Within ML-r2SCAN with hybrid band edges, a-Sr0.8Ti0.2O1.2 deposited on Si (remark: a learned potential made the glass; this method failed a lab check) is found to have a conduction band offset (CBO, Sr0.8Ti0.2O1.2 relative to Si) of 1.21 eV.

Within ML-HSE06, the (01-12) face of rhombohedral SrNi2V2O8 (strontium nickel vanadium oxide) [R-3, #148] (from the bulk band edges) is found to have an IP of 7.83 eV.